Calculated results with some random noise added

monoclinic HfO2 [P21/c], Zr_Hf substitution next to a Hf vacancy by approximate HSE06 (remark: the host may rearrange around Zr_Hf–v_Hf(+1); a lower state of Zr_Hf–v_Hf(+1) may be missing; the host may rearrange around Zr_Hf–v_Hf(0)) → thermodynamic +1/0 level above the valence band 0.6 eV